Learned estimates of DFT results for possibly hypothetical materials:

Calculations on KNa₃Ag₂As₂ in #6 with ML-r²SCAN yield an isotope-pure κph at T = 300 K, averaged over directions (BTE, r2SCAN) of 1.1 W/(m K).
Calculations on LaInO₃(010) covered by Ga(010) with ML-r²SCAN+rVV10 with HSE06 band edges yield an n-type Schottky barrier height of 1.5 eV.
With ML-r²SCAN+rVV10, we obtain for ZrS₂ monolayer in contact with Re(10-10) an unrelaxed work of separation W_sep of 2.7 J m⁻².
With ML-r²SCAN+rVV10, we obtain for Hf2Ge2SnS in P-4m2 a shear modulus μ of 73 GPa.
Calculations on Gd₂Cr₃S₁₂ in #2 with ML-r²SCAN (remark: without LO-TO splitting) yield an ω_max(Γ) of 484 1/cm.
With ML-GGA-PBEsol, we obtain for Mg3GeC in Fm-3m an intrinsic resistivity at 300 K of 28 micro-ohm cm.
With ML-r²SCAN+U, we obtain for Ra2YMoO6 in C2/m a me* of 1.0 m_e.
With ML-r²SCAN, we obtain for the (001) surface plane of diniobium pentoxide (Nb₂O₅) in #59 an IP of 8.6 eV.
Calculations on Ba2PtIn in R3m with ML-r²SCAN+rVV10 yield a compression modulus of 17 GPa.
Calculations on amorphous Zr₁₈K₁₃.₁P₅.₇Na₄.₁O₅₉ with ML-r²SCAN (remark: a learned potential made the glass) yield a static dielectric constant of 12.
With ML-r²SCAN on a learned potential's paths, we obtain for migration of the actinium vacancy in Ac₃InSe₆ in #36 (ion charge: 2, path: the easiest) a migration barrier of 1.3 eV.
With ML-r²SCAN+rVV10 with HSE06 band edges, we obtain for a N_Se center in Ag₂HgSiTeSe₃ in #8 (remark: further charges may be stable) a (0/1-) defect level above the top of the valence band of 0.0 eV.
With ML-r²SCAN+rVV10 with HSE06 band edges, we obtain for LuN(100) with a Mg₃Nb₆O₁₁(11-20) overlayer a valence band offset of Mg₃Nb₆O₁₁ with respect to LuN of 0.3 eV.
With ML-r²SCAN with HSE06 band edges, we obtain for Cd on In's site in LaIn4BiO9 in P21/c (in the growth that favours it most) (remark: further charges may be stable) a ΔHf (EF = E_VBM + Eg/2) of 0.0 eV.
Calculations on BIr2Ge2 in P-3m1 with ML-r²SCAN yield a shear modulus μ of 48 GPa.
Calculations on V₈GeSi₉As₆ in #99 with ML-r²SCAN yield a shear modulus μ of 135 GPa.
With ML-r²SCAN, we obtain for Ag₅Te₂F₂ in #12 a shear modulus μ of 9 GPa.
With ML-r²SCAN+rVV10, we obtain for Mg₄CdS₅ in #87 an E_form of -1.5 eV atom⁻¹.
With ML-r²SCAN+D3, we obtain for amorphous GeTeSe (atomic ratio Ge:Te:Se = 36:49:15) (remark: a learned potential made the glass) a formation energy of 0.0 eV atom⁻¹.
With ML-r²SCAN+rVV10, we obtain for a Ni₃C(11-23)/PtO₂(110) stack (remark: this method failed a lab check) an ideal work of separation (W_sep) of 3.2 J m⁻².
Calculations on amorphous SiBC:H (18 at.% Si, 51 at.% B, 17 at.% C and 14 at.% H, 1.909 g/cm3) with ML-r²SCAN (remark: a learned potential made the glass) yield a static dielectric constant of 13.
Calculations on Ba2AgC in Cmce with ML-r²SCAN yield an estimated electronic band gap of 0.0 eV.
Calculations on amorphous InTeSe (atomic ratio In:Te:Se = 32:29:39) with ML-r²SCAN+rVV10 (remark: a learned potential made the glass) yield a mass density of 5.5 g/cm³.
Calculations on amorphous Lu₂₆Ge₁₁.₇O₆₂.₃ with ML-r²SCAN with HSE06's shift (remark: a learned potential made the glass; this method failed a lab check) yield an estimated Tauc optical gap of 4.7 eV.